Neural-network predictions for known or invented materials (not first-principles results).

1. trigonal Cu2CaS2 (space group P-3m1), point defect H_i: ML-DD-RSH-CAM (remark: further charges may be stable) ε(0/−) − Ev 1.6 eV
2. 3C-SiC/a-P0.9Be0.1Se2.35 interface: ML-r2SCAN with hybrid band edges (remark: a learned potential made the glass; this method failed a lab check) conduction band offset (CBO, P0.9Be0.1Se2.35 minus 3C-SiC) 1.7 eV
3. In0.5Ga0.5As0.75P0.25/In0.4375Ga0.5625As on InP(001): ML-HSE06 with spin–orbit coupling (remark: this method failed a lab check) barrier height for holes going from In0.5Ga0.5As0.75P0.25 to In0.4375Ga0.5625As -0.1 eV
4. monoclinic Pt3PdIr2Al2Ti2Pu (space group C2/m): ML-r²SCAN plasma frequency ωp 2.2 eV
5. monoclinic Al3Ca5 (space group P2/m), (10-1)-oriented surface: ML-r²SCAN surface energy γ 0.6 J/m^2
6. tetragonal Hf15PbO32 (space group P-4m2): ML-r²SCAN estimated band gap 3.2 eV
7. LaNb5 (space group P-3m1), (0001) surface: ML-r2SCAN+rVV10 surface energy γ 1.3 J/m^2
8. Ni(111) on a La2SiO5(100) substrate: ML-r2SCAN+rVV10 (remark: this method failed a lab check) interface separation energy 1.2 J/m^2
9. orthorhombic W3CrBa8O20 (space group Ama2): ML-r²SCAN compression modulus 71 GPa
10. LiPdGe2 (space group C2/m): ML-r²SCAN plasma frequency ωp 5.1 eV
11. amorphous Si60Al40 oxynitride with 50% N: ML-r2SCAN+rVV10 (remark: a learned potential made the glass) formation energy per atom -2.0 eV/atom
12. Ge54Si12Se34 glass: ML-r2SCAN+D3 (remark: a learned potential made the glass) estimated bandgap without tail states 1.3 eV
13. monoclinic Ga2Zn2O5 (space group Cm): ML-r²SCAN static dielectric constant ε0 11
14. Fm-3m Pb(111) on Fm-3m CaF2(111): ML-r2SCAN+rVV10 with HSE06 band edges (remark: this method failed a lab check) barrier height ΦBn 3.3 eV
15. Au(100)/ML BiOCl: ML-r2SCAN+rVV10 unrelaxed separation energy per unit area 0.4 J/m^2
16. orthorhombic Al2GaCuO5 (space group Pmn21): ML-HSE estimated band gap 2.9 eV
17. rhombohedral AuBO3 (space group R-3c): ML-r²SCAN optical dielectric constant calculated with r2SCAN 7.3
18. rhombohedral Ta3As6TeO24 (space group R3): ML-r²SCAN shear elastic modulus 28 GPa
19. Ti2TaB6 (space group R-3m): ML-GGA-PBEsol intrinsic resistivity at 300 K 6 uOhm cm
20. CdTe(110) contacted by Ni3Sn4: ML-r²SCAN specific interface energy γi 0.8 J/m^2
21. SnF3 (space group Pm-3m): ML-r²SCAN formation enthalpy -2.4 eV/atom
22. ZrSiS/ML TiS3: ML-r2SCAN+rVV10 with HSE06 band edges (remark: this method failed a lab check) barrier height ΦBn 0.3 eV
23. rhombohedral PuLi7O6 (space group R3): ML-r2SCAN+U shear elastic modulus 51 GPa
24. orthorhombic InRb2O4 (space group Pbam): ML-r²SCAN shear elastic modulus 20 GPa
25. AlCrW2O8 (space group Cm): ML-r2SCAN+U compression modulus 234 GPa
26. orthorhombic NiSiO3 (space group Pbca), point defect N_Si: ML-r2SCAN with HSE06 band edges (remark: further charges may be stable) ε(+/0) − Ev 1.7 eV
27. AlP0.3125As0.6875/Ga0.8125Al0.1875P on a (110) AlP substrate: ML-HSE06 with spin–orbit coupling (remark: this method failed a lab check) barrier height for electrons going from AlAs0.6875P0.3125 to Al0.1875Ga0.8125P 0.5 eV
28. Fm-3m SrF2(110) on Pca21 HfO2(100): ML-r2SCAN+rVV10 with HSE06 band edges barrier height for holes going from SrF2 to HfO2 -2.1 eV
29. body-centered cubic Na(110) on top of orthorhombic YAlO3(001), lattice match 3: ML-r2SCAN+rVV10 (remark: this method failed a lab check) work of separation per unit area 0.8 J/m^2
30. orthorhombic Pd2MgBa (space group Amm2): ML-r²SCAN plasma frequency ωp 3.3 eV
31. 54La2O3-46B2O3 glass (mol%): ML-r2SCAN+rVV10 (remark: a learned potential made the glass) formation energy per atom -3.3 eV/atom
32. Ge27S60Te13 glass: ML-r2SCAN+rVV10 (remark: a learned potential made the glass) modulus of elasticity in tension 15 GPa